Surrogate-model predictions

ML-predicted HSE06 predicts that a Ge_C substitution next to a K atom at an interstitial site in 4H-SiC has a binding energy (positive if they attract) (Ge_C(0) + K_i(+1) → Ge_C–K_i(+1)) of 0.2 eV.
ML-predicted r2SCAN gives W_i with charge +6 in In2O3 in Ia-3 (bixbyite) a diffusion barrier of 1.99 eV.
ML-predicted HSE06 gives Zn on the Hf site beside Y in place of one Zr atom in Hf0.5Zr0.5O2 in hafnia's polar orthorhombic form, with Hf and Zr in alternate (001) planes (remark: shallow levels aren't counted) a CBM-referenced depth of ε(+1/0) of 4.96 eV.
ML-estimated HSE06 predicts that Te on the S site next to a Ti atom occupying a Mo site in 2H-MoS2 in P63/mmc has a binding energy (positive if they attract) (Te_S(0) + Ti_Mo(-2) → Te_S–Ti_Mo(-2)) of 0.13 eV.
ML-HSE06 predicts that Ta substituting for Hf immediately neighbouring Se on the O sublattice in ferroelectric orthorhombic HfO2 has a binding energy (positive if they attract) (Se_O(0) + Ta_Hf(-2) → Se_O–Ta_Hf(-2)) of 1.04 eV.
ML-HSE06 gives the Sc_Al-Sn_Al complex in wurtzite AlN a binding energy associated with Sc_Al(0) + Sn_Al(-1) → Sc_Al–Sn_Al(-1) of 0.31 eV.
surrogate HSE06 gives the Be_In-Li_In pair in zinc-blende InP a binding energy of the pair in charge state 0 of 0.55 eV.
ML-HSE06 predicts that N interstitial [-3] in GeO2 in P42/mnm (rutile) has a migration barrier of 1.81 eV.
estimated HSE06 gives the Si interstitial and one C atom in an interstitial position side by side in silicon a binding energy of the 0 complex of 3.27 eV.
ML-estimated HSE06 predicts that a Be_i interstitial paired with a Mn atom at an interstitial site in MgO in Fm-3m (remark: shallow levels aren't counted) has a transition level for +2/+1 relative to the VBM of 4.96 eV.
ML-estimated HSE06 gives the first-neighbour pair formed by interstitial Na and a single La atom replacing Si in orthorhombic Si2N2O an energy released by the reaction La_Si(-1) + Na_i(-1) → La_Si–Na_i(-2) of 0.12 eV.
estimated r2SCAN predicts that La on B moving with a neighbouring V_B with charge -3 in BN (zinc-blende) has a rate-limiting migration barrier of 3.92 eV.
estimated HSE06 predicts that the nearest-neighbour configuration of Sr at a site normally held by Ga and a single Sr atom replacing Ga in zinc-blende GaAs in F-43m has a charge-neutral pair binding energy of 0.44 eV.
ML-HSE06 gives a nearest-neighbor pair of a missing Se atom and substitutional Nb on the Zn sublattice in zinc-blende ZnSe (remark: shallow levels aren't counted) a +1/0 charge-state transition energy above the VBM of 1.65 eV.
estimated HSE06 predicts that substitutional Cu on the Zr site adjacent to Ti on the Zr sublattice in monoclinic ZrO2 (remark: shallow levels aren't counted) has a thermodynamic -3/-4 level above the valence band of 4.4 eV.
surrogate HSE06 gives a complex of substitutional Fe on the Ga sublattice and a Si atom occupying a Ga site in β-Ga2O3 (remark: shallow levels aren't counted) a +1/0 thermodynamic level (from VBM) of 3.34 eV.